{"compound": "MgRh contact to CdS(0001)", "method": "ML-DFT (r2SCAN)", "interface energy [J/m²]": -0.12}
{"compound": "W5Si3 on Si(111), with segregated Se", "method": "ML-DFT (r2SCAN)", "interface energy [J/m²]": 1.26}